These calculated values have been blurred a little, so none is exact.

For substitutional Se on Ge or Si sites at the Si0.5Ge0.5/Si(001) interface (impurity sheet density 1.69×10¹⁴ cm⁻²) (remark: the alloy is an ordered stand-in), the dopant segregation energy (interface minus Si bulk) at the approximate HSE06 hybrid DFT level of theory is about -0.04 eV.
If you need the impurity segregation energy (interface minus bulk Si0.5Ge0.5) for substitutional Pb on Ge or Si sites at the Si0.5Ge0.5/Si(001) interface (impurity sheet density 1.69×10¹⁴ cm⁻²) (remark: the alloy is an ordered stand-in), approximate HSE06 hybrid DFT gives -0.05 eV.
The approximate r2SCAN meta-GGA functional places the impurity segregation energy (interface minus bulk Al0.5Ga0.5As) for substitutional Te on the As site at the Al0.5Ga0.5As/GaAs(001) interface (impurity sheet density 0.78×10¹⁴ cm⁻²) at about -0.03 eV.
Using approximate HSE06 hybrid DFT, we find that the impurity segregation energy (interface minus bulk Al0.25Ga0.75As) for the In-on-Al or In-on-Ga substitutional defect at the interface of Al0.25Ga0.75As on (001) GaAs (impurity sheet density 1.56×10¹⁴ cm⁻²) is -0.01 eV.
The short answer is that the approximate r2SCAN meta-GGA dopant segregation energy (interface minus Ge bulk) for O as an interstitial at the interface of GaAs on Ge(001) (0.78×10¹⁴ per cm²) (remark: a nearly equal site gives another shift) is 0.0 eV.
Estimated impurity segregation energy (interface minus bulk GaAs) for the Al-on-Ga or Al-on-In substitutional defect at the interface of In0.25Ga0.75As on (001) GaAs (impurity sheet density 1.56×10¹⁴ cm⁻²) (approximate HSE06 hybrid DFT): about -0.15 eV.
Within the approximate HSE06 hybrid DFT approximation, the impurity segregation energy (interface minus bulk In0.25Ga0.75As) for Bi in place of As at the interface of In0.25Ga0.75As on GaAs(001) (1.56×10¹⁴ per cm²) takes the value about -0.1 eV.
With the approximate r2SCAN meta-GGA functional, the dopant segregation energy (interface minus Si bulk) for substitutional Be on Ge or Si sites at the Si0.5Ge0.5/Si(111) interface (impurity sheet density 1.95×10¹⁴ cm⁻²) (remark: the alloy is an ordered stand-in) works out to -0.58 eV.
